Within ML-r2SCAN+rVV10 with HSE06 band edges, Sn on Ga's site in GaSb [F-43m] (remark: further charges may be stable) is found to have an ε(0/+) − Ev of 0.86 eV. Within ML-HSE06, Sm on Cd's site in Cd2ZnTe2Se [Cmc21] (remark: further charges may be stable; 4f levels left out) is found to have an ε(0/+) − Ev of 1.77 eV. Within ML-DD-RSH-CAM, a Ge-on-As substitution in BaAs2 [Pc, no. 7] (remark: further charges may be stable) is found to have an ε(0/+) − Ev of 0.15 eV. A Pr-on-Ba substitution in Ba5SnTe6 [C2/m, no. 12] was studied in ML-r2SCAN+rVV10 with HSE06 band edges (remark: further charges may be stable; 4f levels left out), where its ε(0/+) − Ev equals 2.22 eV. Within ML-r2SCAN with HSE06 band edges, a Cl-on-O substitution in PbTi2O6 [C2/m, no. 12] (remark: further charges may be stable) is found to have an ε(0/+) − Ev of 2.19 eV. Within ML-DD-RSH-CAM, a Zn-on-Cu substitution in La3CuSiSe7 [P63, no. 173] (remark: further charges may be stable) is found to have an ε(0/+) − Ev of 2.56 eV. Sr on Ag's site in AgZn2AlS4 [I-4] was studied in ML-DD-RSH-CAM (remark: further charges may be stable), where its ε(0/+) − Ev equals 3.67 eV. Within ML-HSE06, a Mo-on-O substitution in CaSc2O4 [Pnma, no. 62] (remark: further charges may be stable) is found to have an ε(0/+) − Ev of 3.41 eV. Within ML-HSE06, an O interstitial in Zr7TiO16 [Pnnm, no. 58] (remark: further charges may be stable) is found to have an ε(0/+) − Ev of 1.03 eV. Within ML-HSE06, a Cl-on-O substitution in Ba4Sn3O10 [I4/mmm, no. 139] (remark: further charges may be stable) is found to have an ε(0/+) − Ev of 3.13 eV. Within ML-HSE06, a S interstitial in Zn4SeS3 [R3m, no. 160] (remark: further charges may be stable) is found to have an ε(0/+) − Ev of 0.16 eV. Within ML-r2SCAN with HSE06 band edges, a F-on-O substitution in Tl2TiGe3O9 [P63/m, no. 176] (remark: further charges may be stable) is found to have an ε(0/+) − Ev of 3.03 eV.